The following values are all machine-learning estimates of the named functional's results, rather than calculations or measurements. Some random noise has been added.

ML-predicted HSE06 predicts the pair binding energy for interstitial Mo immediately neighbouring the Si_As substitutional defect in AlAs (F-43m) (remark: all defects neutral) to be 2.0 eV.
For reference, the ML-predicted HSE06 complex binding energy (sum of the two neutral formation energies minus that of the neutral pair) for the nearest-neighbour pair of the Fe interstitial and the As-on-O substitution in SnO (P4/nmm) is 0.7 eV.
In the case of a single C atom replacing Si next to C substituting for N in β-Si3N4, the pair stabilization energy (energy saved by combining two neutral defects into a neutral complex) from ML-predicted HSE06 is about 1.6 eV.
System: an extra Hf atom between lattice sites paired with one W atom in an interstitial position at nearest-neighbour distance in In0.5Ga0.5As, with In and Ga in alternate (001) planes (the real alloy is mostly random) (remark: all defects neutral); functional: ML-predicted HSE06; pairwise binding energy: about 1.8 eV.
The ML-predicted HSE06 value of the pairing energy (isolated neutral defects minus neutral pair, positive if bound) for a complex of the Ti_i defect and N substituting for S at nearest-neighbour separation in ZnS is 4.5 eV.
We report the ML-predicted HSE06 neutral-pair binding energy (positive when the pair is more stable than its separate neutral parts) for the Zn interstitial and a single Si atom replacing P in adjacent positions in the GaP lattice as about 1.6 eV.
Next is the 1NN complex of one Bi atom in place of a host S atom with the Ni_W substitutional defect in monolayer WS2, where ML-predicted HSE06 puts the pair stabilization energy (energy saved by combining two neutral defects into a neutral complex) at about 1.5 eV.
Question: For interstitial Cu directly beside the W interstitial in CaF2 (remark: all defects neutral), what is the pairwise binding energy in ML-predicted HSE06? Answer: -1.0 eV.
The binding energy (neutral pair relative to its separate neutral parts, positive if bound) that ML-predicted HSE06 assigns to a defect pair in tetragonal SrTiO3 with F on the O sublattice next to H substituting for O is 1.79 eV.
Method: ML-predicted HSE06; property: pair dissociation energy (energy needed to split the neutral pair into isolated neutral defects); structure: a single Ru atom replacing La next to Mo at an interstitial site in LaAlO3 (R-3c); value: 5.6 eV.
ML-predicted HSE06 puts the complex binding energy (sum of the two neutral formation energies minus that of the neutral pair) for a single vanadium atom replacing Zn paired with substitutional F on the S site at nearest-neighbour distance in ZnS at 1.0 eV.
We consider β-Si3N4 containing a single Zn atom replacing Si and the S-on-N substitution as nearest neighbours, for which the ML-predicted HSE06 neutral-pair binding energy (positive when the pair is more stable than its separate neutral parts) is 5.9 eV.
Here the neutral-pair binding energy for substitutional Li on the Te site paired with O occupying one Mo site at nearest-neighbour distance in monolayer MoTe2 is given by ML-predicted HSE06 as 1.9 eV.
Applied to Bi substituting for As with F substituting for As as its nearest neighbour in AlAs, ML-predicted HSE06 gives the defect binding energy (pair and separate parts all uncharged, positive means bound) as 0.7 eV.
Modelling vanadium on a host lattice site and interstitial Nb in adjacent positions in the C lattice with ML-predicted HSE06, one finds that the binding energy (neutral pair relative to its separate neutral parts, positive if bound) is about 4.93 eV.
This section concerns a complex of the Li_i defect and an interstitial vanadium atom at nearest-neighbour separation in monoclinic ZrO2, whose pair dissociation energy (energy needed to split the neutral pair into isolated neutral defects) in ML-predicted HSE06 is 0.73 eV.
If you need the pair dissociation energy (energy needed to split the neutral pair into isolated neutral defects) for one Mn atom in place of a host Si atom directly beside one C atom in an interstitial position in 3C-SiC, ML-predicted HSE06 gives 2.7 eV.
